ML-r²SCAN predicts that the (111) surface of V₃Ta₇ (Im3̄m) has a work function φ of 3.97 eV.
ML-r2SCAN+rVV10 predicts that the (102) surface of TaPd₉Ga₂ (P4/mmm) has a work function φ of 4.72 eV.
ML-r²SCAN predicts that the (101̄) surface of Sr₇Ag₅ (C2/m) has a work function φ of 2.61 eV.
ML-r²SCAN gives the (011̄2) surface of Sc₆N (P3̄m1) a work function φ of 3.25 eV.
ML-PBEsol gives the (112̄0) surface of CsKC₁₄Bi₆ (P6) a work function φ of 3.51 eV.
ML-r²SCAN gives the (101̄2) surface of Pt₃BAs₄ (P3̄m1) a work function φ of 4.97 eV.
ML-r²SCAN predicts that the (130) surface of In₂CuAgSnPd₂ (Cmcm) has a work function φ of 4.35 eV.
ML-r²SCAN predicts that the (101) surface of SrPt5Bi2 (I4/mmm) has a work function φ of 3.84 eV.